These calculated values have been blurred a little, so none is exact

Calculations on a nearest-neighbor C(Si)–S(C) pair in 4H-silicon carbide (No. 186) with approximate HSE06 hybrid DFT (remark: C_Si–S_C can rearrange into a lower defect) yield a (0/+) defect level below the bottom of the conduction band of 0.92 eV.

With approximate HSE06 hybrid DFT, we obtain for In on Ga's site next to a vacancy of N in wurtzite GaN (P63mc) (remark: at or just beyond a band edge in HSE06) a (−/0) defect level below the bottom of the conduction band of 0.15 eV.